Estimates, from a fitted model

For each compound: ML-estimated bulk modulus [GPa]; ML-estimated Debye temperature [K]; ML-estimated formation energy [eV/at.]; ML-estimated thermal conductivity k [W/(m K)]
Ba2Ni, 13.1 110 -0.06 3.70
BeIBr (space group Pnma), 13.1 140 -0.93 2.06
VTbS4, 61 270 -1.42 2.22
CsYb(WO4)2, 89 310 -2.76 2.80
TaO0.89N0.7Br0.3 (space group P21/c), 102 290 -2.00 6.2
AlBrO, 36.7 320 -2.54 5.6
intermetallic CeCo2Au2, 114 210 -0.31 14.9
LaIrAl5, 98 400 -0.65 28.1